At the ML-r²SCAN level, Nb2C (Imm2) shows an elastic shear modulus of 104 GPa.
According to ML-r2SCAN+U, hexagonal BaPb2Ni3Ge3O12 (P6_3) has an elastic shear modulus of 36.0 GPa.
At the ML-r²SCAN level, monoclinic Ca6VInSn3O16 (C2/c) shows an elastic shear modulus of 74 GPa.
At the ML-r²SCAN level, tetragonal Mg5Ti2Ga3Pd15 (I4mm) shows an elastic shear modulus of 48.8 GPa.
At the ML-r²SCAN level, monoclinic Al7Sn16ReO47F (Cm) shows an elastic shear modulus of 101 GPa.
According to ML-r²SCAN, Nb5WOs2 (R-3m) has an elastic shear modulus of 115 GPa.
According to ML-r2SCAN+U, K6AlVO6 (P-6c2) has an elastic shear modulus of 19.8 GPa.
According to ML-r²SCAN, orthorhombic MnAu2Zn8 (Immm) has an elastic shear modulus of 30.8 GPa.
According to ML-r²SCAN, tetragonal MgIn5As (P4/mmm) has an elastic shear modulus of 8.2 GPa.
At the ML-r2SCAN+U level, tetragonal TiNi2Mo2PdO11 (P4_2/nmc) shows an elastic shear modulus of 59 GPa.
According to ML-r²SCAN, triclinic Pb2LaReO6 (P-1) has an elastic shear modulus of 29.1 GPa.
According to ML-r2SCAN+U, monoclinic Cu2VO3 (C2/m) has an elastic shear modulus of 38.1 GPa.